Estimated by a model fitted to DFT

Ca3SnO(110)/SrF2(110) interface
functional: ML-estimated r2SCAN+rVV10
work of separation: 1.05 J/m²

Ta2AlC(0001)/LaPb3(100) interface
functional: ML-estimated r2SCAN+rVV10
work of separation: 2.81 J/m²

Mg4Ta2O9(0001)/ZnTe(111)A interface
functional: ML-estimated r2SCAN+rVV10
work of separation: 0.62 J/m²

Cr2AlC(0001)/Mo(111) interface
functional: ML-estimated r2SCAN+rVV10
work of separation: 4.62 J/m²

Zn(0001)/WB(001) interface
functional: ML-estimated r2SCAN+rVV10
work of separation: 2.39 J/m²

Fm-3m ThO2(111) on Fm-3m AgBr(100)
functional: ML-estimated r2SCAN+rVV10
work of separation: 0.54 J/m²

Cu3Al(001)/Ca2SnO4(111) interface
functional: ML-estimated r2SCAN+rVV10
remark: this method failed a lab check: work of separation
work of separation: 1.77 J/m²

HgPo(110)/InAs(100) interface
functional: ML-estimated r2SCAN+rVV10
remark: this method failed a lab check: work of separation
work of separation: 1.39 J/m²

Co2FeAl(110)/VFeSb(100) interface
functional: ML-estimated r2SCAN+rVV10
remark: this method failed a lab check: work of separation
work of separation: 2.81 J/m²

CuSe2(010)/ScSi(010) interface
functional: ML-estimated r2SCAN+rVV10
work of separation: 2.05 J/m²

TbMg(100)/NiAl(110) interface
functional: ML-estimated r2SCAN+rVV10
work of separation: 2.6 J/m²

Fm-3m CoSi2(111) on P-3m1 TiTe2(0001)
functional: ML-estimated r2SCAN+rVV10
work of separation: 0.74 J/m²

TiRe(100)/YCu5(0001) interface
functional: ML-estimated r2SCAN+rVV10
work of separation: 4.06 J/m²

Mg(0001)/HfRu(110) interface
functional: ML-estimated r2SCAN+rVV10
work of separation: 2.5 J/m²

Fm-3m Pb(111) on P6/mmm LaCu2(0001)
functional: ML-estimated r2SCAN+rVV10
work of separation: 1.73 J/m²

P21212 Pd7Se4(110) on I4/mmm Mn2Au(103)
functional: ML-estimated r2SCAN+rVV10
work of separation: 2.43 J/m²